A fitted model's guesses for materials that may not exist (not simulated directly)

At the ML model of a learned potential level, amorphous Si50Sc30La20 oxynitride with 31% N shows a density of 3.9 g/cm³. At the ML-DFT (r2SCAN) level, KNaRuOsO6 (R-3) shows a hole mass of 4 m_e.